# Learned estimates of DFT results for possibly hypothetical materials

β-AlInxGa1−xO3 (x = 0.5)/β-AlGaO3 heterojunction, (010) orientation, at the in-plane lattice constant of β-Ga2O3
functional: an ML model of a dielectric-dependent hybrid + spin-orbit coupling
remark: this method failed a lab check
electron barrier from the first layer into the second: 1.1 eV

β-(AlxIn1−x)2O3 (x = 0.75)/β-(AlxGa1−x)2O3 (x = 0.75) heterojunction, (−201) orientation, at the in-plane lattice constant of β-Al0.75Ga1.25O3
functional: an ML model of a dielectric-dependent hybrid + spin-orbit coupling
remark: this method failed a lab check
electron barrier from the first layer into the second: 0.3 eV

β-Ga2O3/β-LuScxIr1−xO3 (x = 0.25) heterojunction, (−201) orientation, at the in-plane lattice constant of β-AlIn0.25Ga0.75O3
functional: an ML model of a dielectric-dependent hybrid + spin-orbit coupling
remark: this method failed a lab check
electron barrier from the first layer into the second: 0.5 eV

BaxPb1−xZrO3 (x = 0.5)/LaScO3 heterojunction, (001) orientation, at the in-plane lattice constant of BaSn0.5Ti0.5O3
functional: an ML model of a dielectric-dependent hybrid + spin-orbit coupling
remark: this method failed a lab check
electron barrier from the first layer into the second: 1.5 eV

SrZrxSn1−xO3 (x = 0.5)/BaxPb1−xZrO3 (x = 0.5) heterojunction, (001) orientation, at the in-plane lattice constant of Ba0.5Sr0.5HfO3
functional: an ML model of a dielectric-dependent hybrid + spin-orbit coupling
remark: this method failed a lab check
electron barrier from the first layer into the second: -1.1 eV

β-Al1.25Ga0.75O3/β-Al0.5Ga1.5O3 on β-Al0.25In0.25Ga1.5O3(010)
functional: an ML model of a dielectric-dependent hybrid + spin-orbit coupling
remark: this method failed a lab check
electron barrier from the first layer into the second: -0.8 eV

La0.5Y0.5Sc0.25In0.75O3/BaxCa1−xZrO3 (x = 0.5) heterojunction, (001) orientation, at the in-plane lattice constant of KTaO3
functional: an ML model of a dielectric-dependent hybrid + spin-orbit coupling
remark: this method failed a lab check
electron barrier from the first layer into the second: -0.5 eV

β-Al0.5In0.5GaO3/β-Al1.25Ga0.75O3 on β-Al0.25Ga1.75O3(010)
functional: an ML model of a dielectric-dependent hybrid + spin-orbit coupling
remark: this method failed a lab check
electron barrier from the first layer into the second: 1.5 eV

LaGaO3/KNb0.25Sb0.75O3 on CaSnO3(001)
functional: an ML model of a dielectric-dependent hybrid + spin-orbit coupling
remark: this method failed a lab check
electron barrier from the first layer into the second: -2.8 eV

KTaO3/SrSnO3 heterojunction, (001) orientation, at the in-plane lattice constant of SrTiO3
functional: an ML model of a dielectric-dependent hybrid + spin-orbit coupling
remark: this method failed a lab check
electron barrier from the first layer into the second: 0.5 eV

KNbO3/SrZrxGe1−xO3 (x = 0.25) heterojunction, (001) orientation, at the in-plane lattice constant of LSAT
functional: an ML model of a dielectric-dependent hybrid + spin-orbit coupling
remark: this method failed a lab check
electron barrier from the first layer into the second: 1.9 eV

BaxPb1−xSnO3 (x = 0.5)/KNbO3 heterojunction, (001) orientation, at the in-plane lattice constant of KTa0.25Nb0.75O3
functional: an ML model of a dielectric-dependent hybrid + spin-orbit coupling
remark: this method failed a lab check
electron barrier from the first layer into the second: -0.4 eV